Compound; Symmetry; Functional; Result
CaCu2Al2; P4/nmm; ML-r²SCAN; intraband plasma frequency 5.95 eV
Zn₁₃Fe; P6/mmm; ML-r²SCAN; intraband plasma frequency 4.20 eV
RuInCaO₆; I4/mcm; ML-r²SCAN; intraband plasma frequency 0.94 eV
VScC₂; Pnma; ML-r²SCAN; intraband plasma frequency 2.77 eV
U₂KCs₃O₆; C2/m; ML-r²SCAN+rVV10; intraband plasma frequency 0.83 eV
AgHfZr₂C; P4/mmm; ML-r²SCAN; intraband plasma frequency 3.45 eV
Au₄Na₃Pd₄; Immm; ML-r²SCAN; intraband plasma frequency 4.36 eV
Cr₄BaTe₈; R3̄m; ML-r²SCAN+rVV10; intraband plasma frequency 1.80 eV
Ru₅Ta₃B₂; P4/mbm; ML-r²SCAN; intraband plasma frequency 2.70 eV
ZnAgTi; P6̄m2; ML-r²SCAN; r2SCAN plasma frequency 4.01 eV
SbAsP₂; R3m; ML-r²SCAN+rVV10; intraband plasma frequency 2.16 eV
In₄MgSc₂Y; R3̄m; ML-r²SCAN; intraband plasma frequency 3.91 eV